{"compound": "Ta3Ti21Al20W4", "space_group": "C2/m", "method": "ML-r²SCAN", "ω_p [eV]": 1.8}
{"compound": "amorphous Ti80Te20 oxide", "method": "ML-r2SCAN+rVV10", "remark": "a learned potential made the glass", "material density [g/cm³]": 4.3}
{"compound": "magnesium stannide (Mg2Sn)", "space_group": "P-62m", "system": "(120) face", "method": "ML-r2SCAN+rVV10", "work function [eV]": 3.9}
{"compound": "amorphous Cu14Ir33W15Zr38", "method": "ML-r²SCAN", "remark": "a learned potential made the glass; the modulus is about 15% above a fully relaxed glass's", "Young's modulus of elasticity [GPa]": 120}